Machine-learning estimates, not calculations

| formula | functional | remark | work of separation [J/m²] |
|---|---|---|---|
| Ir(001)/V₂C(111) (ζ-Fe2N structure) stack | surrogate r²SCAN+rVV10 | this method has passed no lab check, and failed one on pairs that react | 5.18 |
| rutile RuO₂(100) deposited on tetragonal CdSnAs₂(101) | surrogate r²SCAN+rVV10 | this method failed a lab check: work of separation | 0.65 |
| I4/m Nb4N5(100) on P63mc InN(0001)B | surrogate r²SCAN+rVV10 | this method failed a lab check: work of separation | 3.03 |
| fcc Al(100) deposited on tetragonal CuAl₂(211) | surrogate r²SCAN+rVV10 | - | 2.12 |
| 4H SiC(112̄0) deposited on rhombohedral BaSnF₆(101̄0) | surrogate r²SCAN+rVV10 | - | 2.08 |
| hexagonal Ni₃N(0001) deposited on orthorhombic BiTi₈O₇(010) | surrogate r²SCAN+rVV10 | - | 3.04 |
| P63/mmc Ru(10-10) on I4/m Ba2CaWO6(110) | surrogate r²SCAN+rVV10 | this method failed a lab check: work of separation | 2.06 |
| trigonal Pr₂O₃(0001) deposited on orthorhombic YF₃(101) | surrogate r²SCAN+rVV10 | - | 1.17 |
| rhombohedral Pt₃Te₄(0001) deposited on L-Mg₂NF(001) | surrogate r²SCAN+rVV10 | this method failed a lab check: work of separation | 0.49 |
| hexagonal NbN(101̄0) deposited on monoclinic ZrTe₃(101̄) | surrogate r²SCAN+rVV10 | - | 0.51 |
| trigonal PtSe₂(0001) deposited on orthorhombic Ir₂Si(001) | surrogate r²SCAN+rVV10 | - | 1.25 |
| tetragonal CaMoO₄(101) deposited on tetragonal Ca₂ZnN₂(110) | surrogate r²SCAN+rVV10 | - | 1.12 |
| C15 YNi₂(100) deposited on orthorhombic Ru₅Si₃(010) | surrogate r²SCAN+rVV10 | - | 3.82 |
| hexagonal NbN(101̄0) deposited on cubic BaO(100) | surrogate r²SCAN+rVV10 | this method failed a lab check: work of separation | 0.76 |
| InSe(0001) [P6₃/mmc] deposited on rhombohedral RbLuSe₂(112̄0) | surrogate r²SCAN+rVV10 | - | 0.27 |
| Im-3m Li(100) on P63/mmc Cd(0001) | surrogate r²SCAN+rVV10 | - | 1.24 |